Estimates for ideal, clean interfaces

## hexagonal K<sub>3</sub>P (10-10) with a cubic SrF<sub>2</sub> (110) overlayer
ML-estimated r2SCAN+rVV10 results
work of interfacial separation: 0.3 J/m2

## cubic CaTe (100) with a cubic LaSb (100) overlayer
ML-estimated r2SCAN+rVV10 results
remark: this method failed a lab check: work of separation
work of interfacial separation: 1 J/m2

## hexagonal TaB<sub>2</sub> (0001) with a hexagonal Ta<sub>2</sub>AlC (0001) overlayer
ML-estimated r2SCAN+rVV10 results
work of interfacial separation: 6.7 J/m2

## cubic LaH<sub>2</sub> (111) with a cubic Ca (110) overlayer
ML-estimated r2SCAN+rVV10 results
work of interfacial separation: 0.8 J/m2

## Pm-3n Nb3Te(100) on I4/mmm Ca4Bi2O(001)
ML-estimated r2SCAN+rVV10 results
remark: this method failed a lab check: work of separation
work of interfacial separation: 1.3 J/m2

## Pbam Ru5Si3(010) on Fm-3m RbI(100)
ML-estimated r2SCAN+rVV10 results
remark: this method failed a lab check: work of separation
work of interfacial separation: 0.7 J/m2

## cubic Nb<sub>3</sub>Pt (110) with a tetragonal TaO<sub>2</sub> (100) overlayer
ML-estimated r2SCAN+rVV10 results
work of interfacial separation: 2.7 J/m2

## cubic Co<sub>2</sub>MnSi (111) with a γ′-Cu<sub>3</sub>Al (100) overlayer
ML-estimated r2SCAN+rVV10 results
work of interfacial separation: 3.5 J/m2

## rhombohedral MgCN<sub>2</sub> (01-12) with a cubic TmAu (110) overlayer
ML-estimated r2SCAN+rVV10 results
remark: this method failed a lab check: work of separation
work of interfacial separation: 1 J/m2

## orthorhombic Ca<sub>2</sub>SiO<sub>4</sub> (010) with a monoclinic Nb<sub>2</sub>O<sub>5</sub> (100) overlayer
ML-estimated r2SCAN+rVV10 results
work of interfacial separation: 1.6 J/m2

## monoclinic Ta<sub>2</sub>Te<sub>3</sub> (20-1) with a monoclinic Pd<sub>7</sub>Se<sub>2</sub> (10-1) overlayer
ML-estimated r2SCAN+rVV10 results
work of interfacial separation: 1.1 J/m2

## Pnma LaInO3(001) on I-42d CuInS2(101)
ML-estimated r2SCAN+rVV10 results
work of interfacial separation: 1.3 J/m2

## BaWO<sub>4</sub> (101) (scheelite structure)–Li (110) interface
ML-estimated r2SCAN+rVV10 results
remark: this method failed a lab check: a work of adhesion's change between two substrates
work of separation (WoS): 0.7 J/m2

## tetragonal Cu<sub>2</sub>ZnGeSe<sub>4</sub> (101) with an orthorhombic Fe<sub>3</sub>C (010) overlayer
ML-estimated r2SCAN+rVV10 results
remark: this method failed a lab check: work of separation
work of interfacial separation: 2.8 J/m2

## AlB2-type YbSi<sub>2</sub> (10-11) with a hexagonal Ta<sub>2</sub>GaC (0001) overlayer
ML-estimated r2SCAN+rVV10 results
work of interfacial separation: 3.7 J/m2

## P4/mmm TaRu(101) on I41/amd ScPO4(110)
ML-estimated r2SCAN+rVV10 results
remark: this method failed a lab check: work of separation
work of interfacial separation: 1.5 J/m2